Estimates for ideal, clean interfaces

When a TiSe(10-10) (P63/mmc)/YRh2(100) (Fd-3m) junction is calculated with ML-r2SCAN+rVV10, the separation work is 2.2 J/m^2.

We ran ML-r2SCAN+rVV10 on a W5Si3(101) (I4/mcm)/Ta3B2(100) (P4/mbm) junction and found that its separation work is 5.07 J/m^2.

When a Hf2Ge(211) (I4/mcm)/LiRhO2(10-14) (R-3m) junction is calculated with ML-r2SCAN+rVV10 (remark: this method failed a lab check: work of separation), the separation work is 3.27 J/m^2.

When CuPd(110)/Ti-terminated Ti2AlN(0001) is calculated with ML-r2SCAN+rVV10 (remark: this method has passed no lab check, and failed one on pairs that react), the ideal work of separation (W_sep) is 4.99 J/m^2.